Machine-learning estimates, not calculations

Compound; Symmetry; System; Theory; Binding energy of the complex (energy released on pairing) for Fermi energy at the valence band edge [eV]
zinc-blende SiGe; F-43m; interstitial Cu next to interstitial H, an ordered alloy; ML-estimated DFT-HSE06; -0.09